# Estimates from a network trained on simulations for real and hypothetical materials

Task: estimate the ML-HSE06 with spin–orbit coupling result for an AlAs1−xPx (x = 0.875)/InxAl1−xAs (x = 0.6875) heterostructure, (001) orientation, at the in-plane lattice constant of In0.25Ga0.75As (remark: this method failed a lab check).
Answer: electron barrier from the first layer into the second 0.07 eV

Task: estimate the ML-HSE06 with spin–orbit coupling result for a GaSb/InxAl1−xAs (x = 0.9375) heterostructure, (001) orientation, at the in-plane lattice constant of InP (remark: this method failed a lab check).
Answer: electron barrier from the first layer into the second -0.95 eV

Q: What does ML-HSE06 with spin–orbit coupling give for an AlxGa1−xAs (x = 0.5)/Si heterostructure, (001) orientation, at the in-plane lattice constant of GaAs (remark: this method failed a lab check)?
A: The electron barrier from the first layer into the second is -0.89 eV.

Task: estimate the ML-HSE06 with spin–orbit coupling result for an In0.3125Al0.4375Ga0.25N/AlxGa1−xN (x = 0.0625) heterostructure, (10−10) orientation, at the in-plane lattice constant of In0.3125Al0.6875N (remark: this method failed a lab check).
Answer: electron barrier from the first layer into the second 0.35 eV

Q: What does ML-HSE06 with spin–orbit coupling give for a Hg0.0625Zn0.125Cd0.8125S0.5Se0.1875Te0.3125/ZnSe1−xTex (x = 0.8125) heterostructure, (001) orientation, at the in-plane lattice constant of ZnTe (remark: this method failed a lab check)?
A: The electron barrier from the first layer into the second is 0.99 eV.

Task: estimate the ML-HSE06 with spin–orbit coupling result for a GaAs/GaAs1−xSbx (x = 0.5625) heterostructure, (001) orientation, at the in-plane lattice constant of GaSb (remark: this method failed a lab check).
Answer: electron barrier from the first layer into the second 0.32 eV

Task: estimate the ML-HSE06 with spin–orbit coupling result for In0.125Al0.3125Ga0.5625As0.375P0.625/Al0.25Ga0.75As0.5625Sb0.4375 on InP(001) (remark: this method failed a lab check).
Answer: electron barrier from the first layer into the second 0.07 eV

Q: What does ML-HSE06 with spin–orbit coupling give for Al0.5Ga0.5As0.5Sb0.5/In0.375Al0.3125Ga0.3125As on InAs0.25P0.75(110) (remark: this method failed a lab check)?
A: The electron barrier from the first layer into the second is -0.68 eV.

Q: What does ML-HSE06 with spin–orbit coupling give for a ZnTe/AlAs1−xSbx (x = 0.875) heterostructure, (001) orientation, at the in-plane lattice constant of GaSb (remark: this method failed a lab check)?
A: The electron barrier from the first layer into the second is -0.11 eV.

Task: estimate the ML-HSE06 with spin–orbit coupling result for a HgxMg1−xSe (x = 0.5)/MgSe1−xTex (x = 0.25) heterostructure, (110) orientation, at the in-plane lattice constant of In0.75Ga0.25P (remark: this method failed a lab check).
Answer: electron barrier from the first layer into the second 1.20 eV

Q: What does ML-HSE06 with spin–orbit coupling give for GaSb/CdSe on GaSb(001) (remark: this method failed a lab check)?
A: The electron barrier from the first layer into the second is -0.64 eV.

Task: estimate the ML-HSE06 with spin–orbit coupling result for InP/GaAs0.25Sb0.75 on AlSb(001) (remark: this method failed a lab check).
Answer: electron barrier from the first layer into the second 0.11 eV

Q: What does ML-HSE06 with spin–orbit coupling give for an In0.0625Al0.9375As0.3125Sb0.6875/InxGa1−xSb (x = 0.5) heterostructure, (110) orientation, at the in-plane lattice constant of InP (remark: this method failed a lab check)?
A: The electron barrier from the first layer into the second is -0.31 eV.

Q: What does ML-HSE06 with spin–orbit coupling give for a Zn0.8125Mg0.1875Se0.4375Te0.5625/InAs heterostructure, (001) orientation, at the in-plane lattice constant of InP (remark: this method failed a lab check)?
A: The electron barrier from the first layer into the second is -1.17 eV.

Task: estimate the ML-HSE06 with spin–orbit coupling result for an InxAl1−xAs (x = 0.75)/InxAl1−xP (x = 0.75) heterostructure, (001) orientation, at the in-plane lattice constant of InP (remark: this method failed a lab check).
Answer: electron barrier from the first layer into the second 0.45 eV

Q: What does ML-HSE06 with spin–orbit coupling give for In0.125Ga0.875P/In0.3125Ga0.6875As on GaAs(001) (remark: this method failed a lab check)?
A: The electron barrier from the first layer into the second is -0.44 eV.

Q: What does ML-HSE06 with spin–orbit coupling give for an In0.9375Ga0.0625As0.125Sb0.875/InxAl1−xAs (x = 0.0625) heterostructure, (110) orientation, at the in-plane lattice constant of GaSb (remark: this method failed a lab check)?
A: The electron barrier from the first layer into the second is 0.14 eV.

Task: estimate the ML-HSE06 with spin–orbit coupling result for In0.5Al0.5As/Al0.625Ga0.375Sb on InAs0.5625P0.4375(110) (remark: this method failed a lab check).
Answer: electron barrier from the first layer into the second 0.64 eV

Task: estimate the ML-HSE06 with spin–orbit coupling result for an InxGa1−xP (x = 0.75)/Hg0.1875Cd0.8125S0.6875Se0.3125 heterostructure, (110) orientation, at the in-plane lattice constant of GaAs0.375Sb0.625 (remark: this method failed a lab check).
Answer: electron barrier from the first layer into the second -0.29 eV

Task: estimate the ML-HSE06 with spin–orbit coupling result for InP/Hg0.25Zn0.375Mg0.375S0.4375Se0.5625 on InP(110) (remark: this method failed a lab check).
Answer: electron barrier from the first layer into the second -0.11 eV

Q: What does ML-HSE06 with spin–orbit coupling give for GaAs/In0.5Ga0.5As on In0.125Al0.875As(001) (remark: this method failed a lab check)?
A: The electron barrier from the first layer into the second is -0.31 eV.

Task: estimate the ML-HSE06 with spin–orbit coupling result for Ge/In0.25Al0.1875Ga0.5625As0.6875Sb0.3125 on In0.41Al0.59As(110) (remark: this method failed a lab check).
Answer: electron barrier from the first layer into the second 0.40 eV

Task: estimate the ML-HSE06 with spin–orbit coupling result for an InxGa1−xAs (x = 0.5625)/In0.25Al0.75As0.875Sb0.125 heterostructure, (001) orientation, at the in-plane lattice constant of InAs (remark: this method failed a lab check).
Answer: electron barrier from the first layer into the second 0.86 eV

Q: What does ML-HSE06 with spin–orbit coupling give for a CdSe/GaAs1−xPx (x = 0.125) heterostructure, (001) orientation, at the in-plane lattice constant of Si0.75Ge0.25 (remark: this method failed a lab check)?
A: The electron barrier from the first layer into the second is 0.73 eV.